Estimates, from a fitted model

Columns: ML-estimated formation enthalpy [eV/atom]; ML-estimated thermal conductivity κ [W/(m K)]; ML-estimated temperature of fusion [kelvins]; ML-estimated atomic volume Ω [Å³]
Er15S22 | -2.3 2.6 1900 23.2
Dy2Sn2Te7 | -0.8 0.62 1200 31.7
Mo2.95Ir1.05 | -0.10 16 2300 15.23
Tb2Fe4O9 | -2.5 5.3 1900 11.89
CdH2 | 0.17 3.7 450 12.43
NaAlBr4 (P21/c) | -1.6 0.61 490 32.5
Ca12Al14S33 | -1.8 1.9 1400 22.7
La3Al5O12 | -3.6 6.8 2100 12.21
InSb5 | -0.03 13 650 29.8
YPd | -0.9 48 1700 21.6
LiGaF4 | -3.1 4.9 950 10.82
MgP | -0.68 3.6 1500 19.67
CaLi4Cl2O2 | -2.4 3.4 1300 13.89
Na5Bi8 | -0.28 13 620 30.4
ZnCr1.1Fe0.9O4 | -2.1 6.7 1900 10.51
In0.8Ga0.2Sb | -0.15 5.8 820 32.9
LaMoN3 | -1.0 7.6 1900 12.87
dibromine trioxide | -0.04 2.1 380 17.89
NbO3 | -2.6 4.0 1600 13.20
Mn4Pb | 0.05 4.9 1300 16.09
CuBe2Te2 | -0.30 6.8 1400 20.0
KCF2 | -2.0 1.8 590 15.82
Hg2H3Br | -0.06 1.1 320 18.93
SnNb2O7 | -2.5 3.2 1700 12.41
La2MnN3 | -1.4 3.8 1900 14.99
Cs2DyI5 | -1.7 0.43 970 47.8
Al3HoPt | -0.9 20 1700 18.11
YbSi6 | -0.19 14 1300 18.45
CeZrMnO5 | -3.3 3.0 2000 12.77
tin ditelluride | -0.21 1.7 840 31.5
K2CF6 | -2.7 1.4 540 14.66
ZnBiO | -0.9 8 960 18.81